Approximate values: calculated results with some random noise added.

For the hole barrier from Si0.4375Ge0.5625 into Si0.28125Ge0.59375Sn0.125 for Si0.4375Ge0.5625/Si0.28125Ge0.59375Sn0.125 on Si0.25Ge0.75(110), the approximate HSE06 + SOC value is about -0.31 eV.
The entry for the LaAlxY1−xO3 (x = 0.25)/LaScO3 interface on LaScO3(001) records the approximate dielectric-dependent hybrid + SOC hole barrier from LaAl0.25Y0.75O3 into LaScO3 as -0.12 eV.
The approximate HSE06 + SOC number for the hole barrier from In0.25Ga0.75P0.4375Sb0.5625 into InP of In0.25Ga0.75P0.4375Sb0.5625/InP on InP(001) is about 0.67 eV.
As for the AlxGa1−xAs (x = 0.1875)/GaAs interface on Al0.1875Ga0.8125As(001), the hole barrier from Al0.1875Ga0.8125As into GaAs with approximate HSE06 + SOC comes out at -0.04 eV.
Turning to the SrTiO3/LaAlxIn1−xO3 (x = 0.5) interface on BiGa0.75Sc0.25O3(001), the approximate dielectric-dependent hybrid + SOC hole barrier from SrTiO3 into LaAl0.5In0.5O3 amounts to 0.5 eV.
In approximate HSE06 + SOC, the hole barrier from AlAs0.125P0.875 into In0.1875Ga0.8125As associated with the AlAs1−xPx (x = 0.875)/InxGa1−xAs (x = 0.1875) interface on GaAs(001) is about -0.8 eV.
The table lists the approximate HSE06 + SOC hole barrier from InP into In0.5625Al0.25Ga0.1875As for InP/In0.5625Al0.25Ga0.1875As on InP(001) as about -0.33 eV.
Based on approximate HSE06 + SOC, the hole barrier from In0.625Ga0.375As0.75P0.25 into InP for the In0.625Ga0.375As0.75P0.25/InP interface on InP(001) is estimated at about 0.09 eV.
